Estimated by a model fitted to DFT

Within surrogate HSE06, the Ca–F complex (Ca_Si–F_i) in low quartz (silicon dioxide) (remark: shallow levels aren't counted) is found to have a double donor level (+2/+1) below E_c of 7.51 eV.

The Cu–Mn complex (Cu_i–Mn_i) in monoclinic hafnia was studied in surrogate HSE06, where its association energy (Cu_i^+1 + Mn_i^+2 → (Cu_i-Mn_i)^+3, > 0 is attractive) equals -0.03 eV.

Mo migration by the interstitial mechanism in Al2O3 (C2/m) (θ-phase, charge +4) was studied in surrogate r2SCAN, where its migration barrier equals 1.67 eV.

The Na–Mn complex (Na_Zr–Mn_i) in monoclinic zirconium dioxide was studied in ML-predicted HSE06 (remark: shallow levels aren't counted), where its acceptor level (0/-1) below E_c equals 2.49 eV.

Within estimated HSE06, the Zr–Cl complex (Zr_C–Cl_i) in cubic diamond (carbon) is found to have an association energy (neutral pair from neutral constituents, > 0 is attractive) of 1.2 eV.

Within ML-estimated HSE06, the Ga–Se complex (Ga_Si–Se_Si) in zinc-blende SiGe (No. 216) (chemically ordered alloy) is found to have an association energy (Ga_Si^-1 + Se_Si^+2 → (Ga_Si-Se_Si)^+1, > 0 is attractive) of 0.59 eV.

The Na–Na complex (Na_i–Na_i) in 2H-aluminum nitride was studied in surrogate HSE06 (remark: shallow levels aren't counted), where its transition level (+2/0) above E_v equals 4.7 eV.

Within ML-estimated HSE06, the Cl–H complex (Cl_P–H_i) in zinc-blende indium(III) phosphide (No. 216) is found to have an association energy (Cl_P^0 + H_i^+1 → (Cl_P-H_i)^+1, > 0 is attractive) of 1.07 eV.

Within ML-HSE06, C on Ga's site next to In on Ga's site in β-Ga2O3 (C2/m) (remark: shallow levels aren't counted) is found to have a double donor level (+2/+1) above E_v of 0.43 eV.

The Ag–Mo complex (Ag_In–Mo_In) in bixbyite indium(III) oxide (No. 206) was studied in ML-predicted HSE06 (remark: shallow levels aren't counted), where its double donor level (+2/+1) above E_v equals 0.46 eV.

Within ML-HSE06, the Ca–Cu complex (Ca_Hf–Cu_Zr) in HfZrO4 (HZO) (No. 7) (chemically ordered alloy) is found to have an association energy (Fermi energy at mid-gap, > 0 is attractive) of -0.24 eV.

Vacancy-mediated Si diffusion on the Al sublattice in zinc-blende aluminum arsenide (No. 216) (2- charge state) was studied in ML-HSE06, where its migration barrier equals 2.41 eV.